Pm-3m NiAl(110) on Pmc21 AlGaN2(010) [wurtzite (10-10)] by ML-r2SCAN+rVV10 with HSE06 band edges (remark: this method failed a lab check) => electron barrier 2.06 eV
amorphous La52Si32Ni16 oxide by ML-r2SCAN meta-GGA (remark: a learned potential made the glass) => static dielectric constant 16.7
ZrW2(100)/Si(110) by ML-r2SCAN+rVV10 (remark: this method failed a lab check) => work of separation 4.48 J/m²
Cs2GeF6(111)/AgGaTe2(101) by ML-r2SCAN+rVV10 (remark: this method failed a lab check) => work of separation 0.14 J/m²
Cu8FO27Tc6 [P1] by ML-r2SCAN meta-GGA => shear modulus 22.0 GPa
Ba2LaO6Sb [R-3] by ML-GW (G0W0 from r2SCAN) => predicted band gap 6.58 eV
AlCu2Rh(001) surface [C2/m] by ML-r2SCAN meta-GGA => surface energy 1.74 J/m²
Ca10Sb2Te7 [C2/m] by ML-HSE06 hybrid DFT => predicted band gap 1.54 eV